## a-Si0.72Zn0.16Ti0.12O1.84
ML-r²SCAN results
remark: a learned potential made the glass
static dielectric constant ε_0: 5.54

## amorphous silicon aluminum hafnium oxynitride (Al/(Si+Al+Hf) = 0.38, Hf/(Si+Al+Hf) = 0.07, N/(N+O) = 0.44)
ML-r²SCAN results
remark: a learned potential made the glass
static dielectric constant ε_0: 8.6